Properties predicted by machine learning for possibly hypothetical materials (not calculations).

1. a-Si–As–Sb–Te (11 at.% Si, 27 at.% As, 13 at.% Sb and 49 at.% Te): ML-r2SCAN with HSE06's shift (remark: a learned potential made the glass; this method failed a lab check) estimated optical gap E_opt from Tauc extrapolation 0.8 eV
2. LaY3Mn4Si4 [P4mm]: ML-DFT (r2SCAN) (remark: without LO-TO splitting) highest optical phonon frequency at Γ 308 cm-1